Output of a DFT surrogate for real and hypothetical materials (not first-principles results):

According to ML-r2SCAN+rVV10, amorphous Ti75Y12Si9Ta4 oxide (remark: a learned potential made the glass) has a Young's modulus of 116 GPa.
According to ML-r2SCAN+rVV10, Ca3SbN in Pnma (remark: without LO-TO splitting) has a highest zone-center phonon frequency of 465 cm⁻¹.